Machine-learning estimates, not calculations

Formula  Method  Remark  Work of separation [J/m²]
MoB2 (10-14)/NiB (110)  surrogate r2SCAN+rVV10  -  4.1
Im-3m Nb(110) on P21/c TlAsS2(001)  surrogate r2SCAN+rVV10  this method failed a lab check: work of separation  3.29